Estimates, from a fitted model

# ML-estimated elastic stiffness c_12 [GPa]; ML-estimated bulk modulus [GPa]
AlAsS4 is 1.39 18.8
Bi7S3 is 33.4 44.9
Mn0.99Au0.01 is 60 127
F2 is 3.57 4.01
Gd0.95Ce0.05 is 24.9 37.1
Pb0.95Sn0.05 [#225] is 38.6 42.1
ordered Na0.5Cs0.5Br is 9.3 15.9
Li2YbEuF8 is 39.3 75
Cu0.94Au0.06 is 123 147
NaCd3I7 is 12.1 15.1
europium oxyfluoride is 82 132
Re0.95Pt0.05 is 268 375
ZrC0.8836N0.0564 [#225] is 103 221
Cr2Se is 51 91
Cs2.48Rb1.52O6 is 16.9 23.4
Co0.7Mg0.3 is 89 115
HoB2Rh2C is 168 208
Ti0.9V0.1 is 87 105
rubidium strontium fluoride is 21.0 42.7
Sr3W2O9 [#167] is 69 90
Mg0.35Nb0.65PbO3 is 75 104
Er0.99Pr0.01 is 29.1 44.0
praseodymium titanate is 123 169
Mn5Sb3 is 32.3 43.7
ZrBr0.62Cl2.48 is 9.2 15.2
Sm4Y3P3O18 is 74 138
RbTl3Br4 is 11.3 15.9
CrFeMn is 90 149
Ba3In2GaP5 is 30.4 47.6
Ag2PdF4 is 53 57
CuRh [#229] is 186 191
BAs0.25Sb0.75 is 64 118